Estimated by a model fitted to DFT

At the surrogate r2SCAN+rVV10 level, Cu3Sn(100) [Pmmn] grown on ZnS(110) [F-43m] (remark: this method failed a lab check: work of separation) shows a work per unit area to separate the interface into two free surfaces of 0.79 J/m^2.

According to surrogate r2SCAN+rVV10, YbPd(111) [Pm-3m] grown on Fe3Al(100) [Fm-3m] has a work per unit area to separate the interface into two free surfaces of 2.88 J/m^2.